Formula, Symmetry, Theory, Bulk-to-shear modulus ratio
K5Au3SCl18, P-1, ML-r²SCAN+rVV10, 2.20